crystal, space group, case, theory, remark, result
amorphous Te51S36Ta13 oxide, -, -, ML-r2SCAN+rVV10, a learned potential made the glass, density 5.01 g/cm³
RhNi3Co2Fe6, I4/mmm, -, ML-r2SCAN, -, plasma frequency 5.90 eV
SiC, P63mc, carbon-site hydrogen (H_C), ML-HSE06, further charges may be stable, transition level above valence band (0/-1) 2.85 eV
ZrBi/gallium arsenide (110) stack, -, -, ML-r2SCAN, -, interface energy 0.18 J/m²
Os4CuGa3Th2 (101), P4/nmm, -, ML-r2SCAN, -, surface energy 1.76 J/m2
LaYAuZn, P4mm, (101) surface, ML-r2SCAN, -, work function 3.13 eV
Ga2Ca2O2Se3 (01-11), P-3m1, -, ML-r2SCAN+rVV10, -, ionization energy 5.17 eV
BiRhP6 (011), P2/m, -, ML-r2SCAN, -, surface energy 0.65 J/m2
Li2SnSiSe4, I-42m, (102) surface, ML-r2SCAN, -, ionization energy 5.33 eV
PdY2SrO5, P4/mbm, temperature: 300, ML-r2SCAN, -, mean lattice thermal conductivity with one isotope of each element at 300 K by the Boltzmann equation in r2SCAN 2.52 W/(m K)
In0.875Ga0.125As/In0.25Al0.75Sb on GaSb(001), -, -, ML-HSE06+SOC, this method failed a lab check, hole barrier from the first layer into the second -0.34 eV
DyTeF, R-3m, fluorine vacancy (V_F), ML-r2SCAN with HSE06 band edges, further charges may be stable; 4f levels left out, transition level above valence band (+1/0) 1.60 eV
Cu5SrSi2, Pmmm, -, ML-r2SCAN, -, formation energy -0.19 eV/atom
Zn3Mg2TeO4 (118), I-4m2, from the bulk band edges, ML-HSE06, -, ionization energy 5.28 eV
ScTeO3F, Pnna, -, ML-r2SCAN, without LO-TO splitting, highest zone-center phonon frequency 825 cm-1
TaNb2B6, P6/mmm, (30-32) surface, ML-r2SCAN, -, work function 4.31 eV
AlTcV (110), I4mm, -, ML-RPBE, -, adsorption energy of CO by RPBE -1.91 eV
ZnCdS2, Pmc21, cadmium-site lithium (Li_Cd), ML-r2SCAN with HSE06 band edges, further charges may be stable, transition level above valence band (0/-1) 0.27 eV
"tantalum(110) (Im-3m)/nickel antimonide (0001) (P63/mmc) junction, fit 2", -, -, ML-r2SCAN+rVV10, this method failed a lab check, work of separation 4.19 J/m²
orthorhombic antiperovskite Ba3SiO, -, oxygen vacancy (V_O), ML-DD-RSH-CAM, further charges may be stable, transition level above valence band (+1/0) 0.42 eV
AlZnNaS3 (010), Pmn21, from the bulk band edges, ML-HSE06, -, ionization energy 6.05 eV
non-crystalline B0.65Si0.35O1.391N0.19, -, -, ML-r2SCAN+rVV10, a learned potential made the glass, Young's modulus 45.0 GPa
Hg3TeO6, R3, -, ML-r2SCAN+U and HSE06, -, electronic permittivity 5.09
V3B2(100) (P4/mbm)/BaO2H2(10-1) (P21/c), -, -, ML-r2SCAN+rVV10 with HSE06 band edges, this method failed a lab check, electron barrier 1.52 eV
AuB, Cmcm, -, ML-r2SCAN, without LO-TO splitting, highest zone-center phonon frequency 1073 cm-1
β-Al0.5In0.5GaO3/β-Al1.5In0.5O3 on β-In0.25Ga1.75O3(−201), -, -, an ML model of a dielectric-dependent hybrid+SOC, this method failed a lab check, electron barrier from the first layer into the second 0.85 eV
Mn2Pd5Al, Pbam, (110) surface, ML-r2SCAN+rVV10, -, surface energy 2.04 J/m2
TaRu(101) (P4/mmm)/gallium antimonide (100) (F-43m), -, -, ML-r2SCAN+rVV10 with HSE06 band edges, this method failed a lab check, electron barrier 0.59 eV
Nb10Si7Ni5B2, P42mc, -, ML-r2SCAN, -, shear modulus 128 GPa
Cu2Cr3ZrS8, Pmna, "Cr and Zr on each other's sites, charge: 0", ML-r2SCAN, -, energy to exchange two nearby atoms -0.07 eV
AgBa2TeO6 (001), I4/m, from the bulk band edges, ML-HSE06, -, ionization energy 4.30 eV
ZrRh3 on O-terminated diamond(111), -, -, ML-r2SCAN with HSE06 band edges, this method failed a lab check, electron barrier 3.95 eV